ML estimates for known or invented materials (not first-principles results):

Pm-3m ScAl3(111) on Im-3m W(111)
functional: ML-r2SCAN+rVV10
remark: this method failed a lab check
work of interfacial separation: 3.81 J/m^2